Estimates from a network trained on simulations for possibly hypothetical materials.

We ran ML-r²SCAN on O3PuRb [Pm-3m, cubic] and found that its separation between the lowest conduction band and the next one of the same spin is 0.02 eV.
We ran ML-r2SCAN+U on K4Mg9Fe4O16 [R-3c] and found that its separation between the lowest conduction band and the next one of the same spin is 0.01 eV.
When Ce2Cs3H4I6In [Cc, monoclinic] is calculated with ML-r2SCAN+rVV10, the separation between the lowest conduction band and the next one of the same spin is 0.01 eV.
When CoGd3La4O10Se6 [P-1, triclinic] is calculated with ML-r2SCAN+U, the separation between the lowest conduction band and the next one of the same spin is 0.31 eV.
We ran ML-r2SCAN+U on AgCuF9FeZn [Pm, monoclinic] and found that its separation between the lowest conduction band and the next one of the same spin is 0.18 eV.
When MgMn2O3 [P-3m1, trigonal] is calculated with ML-r2SCAN+U, the separation between the lowest conduction band and the next one of the same spin is 1.36 eV.
When CoSe3TlY [Cmcm, orthorhombic] is calculated with ML-r2SCAN+rVV10, the separation between the lowest conduction band and the next one of the same spin is 0.03 eV.
When ZnMn3V2O9 [P3] is calculated with ML-r2SCAN+U, the separation between the lowest conduction band and the next one of the same spin is 0.03 eV.
When Ba2F7Mn2O3P [P21/c, monoclinic] is calculated with ML-r2SCAN+U+rVV10, the separation between the lowest conduction band and the next one of the same spin is 0.50 eV.
When Ce2Cl12K4LiRb [C2/c, monoclinic] is calculated with ML-r2SCAN+U+rVV10, the separation between the lowest conduction band and the next one of the same spin is 0.01 eV.
We ran ML-r2SCAN+U on O9SiV3 [Cc, monoclinic] and found that its separation between the lowest conduction band and the next one of the same spin is 0.04 eV.
We ran ML-r2SCAN+U on CuMn2O5 [C2/c, monoclinic] and found that its separation between the lowest conduction band and the next one of the same spin is 0.20 eV.
We ran ML-r2SCAN+U+rVV10 on Br6Cs2KV [Fm-3m, cubic] and found that its separation between the lowest conduction band and the next one of the same spin is 1.24 eV.
When CuGe2O7Pd [C2/c, monoclinic] is calculated with ML-r²SCAN, the separation between the lowest conduction band and the next one of the same spin is 0.03 eV.
We ran ML-r2SCAN+U on CrInO6SnSr [C2/c, monoclinic] and found that its separation between the lowest conduction band and the next one of the same spin is 1.04 eV.
When Cs5F22P3V [P1, triclinic] is calculated with ML-r2SCAN+U, the separation between the lowest conduction band and the next one of the same spin is 0.80 eV.
We ran ML-r²SCAN on NpO8RbTa2 [C2/m, monoclinic] and found that its separation between the lowest conduction band and the next one of the same spin is 0.18 eV.
When RbBe2MoF8 [Amm2] is calculated with ML-r2SCAN+U, the separation between the lowest conduction band and the next one of the same spin is 0.08 eV.
We ran ML-r2SCAN+U on F4MnRa [I4/mcm, tetragonal] and found that its separation between the lowest conduction band and the next one of the same spin is 1.76 eV.
When Co2O4Sr [P321, trigonal] is calculated with ML-r2SCAN+U, the separation between the lowest conduction band and the next one of the same spin is 0.02 eV.
We ran ML-r2SCAN+rVV10 on Al5GdLu2O12 [P-1, triclinic] and found that its separation between the lowest conduction band and the next one of the same spin is 0.02 eV.
We ran ML-r2SCAN+rVV10 on C12CrF3Mg36O6S6 [R-3, rhombohedral] and found that its separation between the lowest conduction band and the next one of the same spin is 0.10 eV.
We ran ML-r2SCAN+U on CoO6PtSb [P42nm, tetragonal] and found that its separation between the lowest conduction band and the next one of the same spin is 0.01 eV.
We ran ML-r2SCAN+U+rVV10 on CuF8Mn3 [C2/m, monoclinic] and found that its separation between the lowest conduction band and the next one of the same spin is 3.64 eV.
When AmCrNiO4 [I4mm, tetragonal] is calculated with ML-r2SCAN+U, the separation between the lowest conduction band and the next one of the same spin is 0.08 eV.
When AgF14Mn3V [R3, rhombohedral] is calculated with ML-r2SCAN+U, the separation between the lowest conduction band and the next one of the same spin is 0.09 eV.
When GeMoO8Y2 [I-4, tetragonal] is calculated with ML-r²SCAN, the separation between the lowest conduction band and the next one of the same spin is 0.27 eV.
We ran ML-r²SCAN on F6KNpTl [P312, trigonal] and found that its separation between the lowest conduction band and the next one of the same spin is 0.02 eV.
When Co2NbO24P6Ti3 [R3, rhombohedral] is calculated with ML-r2SCAN+U, the separation between the lowest conduction band and the next one of the same spin is 0.01 eV.
We ran ML-r2SCAN+rVV10 on BBr6Gd [C2, monoclinic] and found that its separation between the lowest conduction band and the next one of the same spin is 0.02 eV.
When CoTaNbO6 [P42nm] is calculated with ML-r²SCAN, the separation between the lowest conduction band and the next one of the same spin is 0.02 eV.
When Ca2O6SbV [Cmmm, orthorhombic] is calculated with ML-r2SCAN+U, the separation between the lowest conduction band and the next one of the same spin is 0.17 eV.